{"compound": "Ba₂Ir₃Ge₂", "space_group": "C2/m", "method": "ML-r2SCAN", "highest plasma frequency [eV]": 3.73}
{"compound": "Ba₅AuCu₂", "space_group": "I4/mcm", "method": "ML-r2SCAN", "highest plasma frequency [eV]": 1.90}
{"compound": "Ba₅ZnGa₂", "space_group": "I4/mcm", "method": "ML-r2SCAN", "highest plasma frequency [eV]": 1.70}
{"compound": "CaCu₂Si₂Sn₂Pb", "space_group": "Cmmm", "method": "ML-r2SCAN", "highest plasma frequency [eV]": 5.31}
{"compound": "WNdP₂", "space_group": "P6₃/mmc", "method": "ML-r2SCAN", "highest plasma frequency [eV]": 3.78}
{"compound": "ordered YMg₁.₅Zn₁.₅", "space_group": "Pmmm", "method": "ML-r2SCAN", "highest plasma frequency [eV]": 5.00}
{"compound": "TaV₃B₄", "space_group": "Pmm2", "method": "ML-r2SCAN", "highest plasma frequency [eV]": 4.33}
{"compound": "TaPt₆Zn", "space_group": "P4/mmm", "method": "ML-r2SCAN", "highest plasma frequency [eV]": 3.58}
{"compound": "Ce₆In₁₆Ag₂Pd₁₃", "space_group": "P6₃/mmc", "method": "ML-r2SCAN", "highest plasma frequency [eV]": 3.56}
{"compound": "La₃Mg₁₂Zn₁₀Ru", "space_group": "P2/m", "method": "ML-r2SCAN", "highest plasma frequency [eV]": 3.65}
{"compound": "ZnGe₁₃Si₁₇P", "space_group": "Pm", "method": "ML-r2SCAN", "highest plasma frequency [eV]": 2.26}
{"compound": "Au₃V₂Ga₆", "space_group": "Pmmn", "method": "ML-r2SCAN", "highest plasma frequency [eV]": 3.32}
{"compound": "Nb₂V₃Ga₃Cu₃Ge₁₂", "space_group": "P4/nmm", "method": "ML-r2SCAN", "highest plasma frequency [eV]": 2.47}
{"compound": "Ta₂FeRh", "space_group": "P4/mmm", "method": "ML-r2SCAN", "highest plasma frequency [eV]": 5.21}
{"compound": "Hf₃O", "space_group": "P6₃22", "method": "ML-r2SCAN", "highest plasma frequency [eV]": 3.64}
{"compound": "MnCoGa", "space_group": "P3m1", "method": "ML-r2SCAN", "highest plasma frequency [eV]": 4.19}